Learned estimates of DFT results for materials that may not exist (not calculations):

ML-r²SCAN run on IrPd2Al4 (Cmmm) finished: formation energy = -0.84 eV/atom
ML-r²SCAN run on Sr7Al7TlGa8Si9O48 (P21/c) finished: formation energy = -2.93 eV/atom
ML-r²SCAN run on LaZnSi2 (I41/amd) finished: formation energy = -0.55 eV/atom
ML-r²SCAN run on SrLaP (Amm2) finished: formation energy = -1.10 eV/atom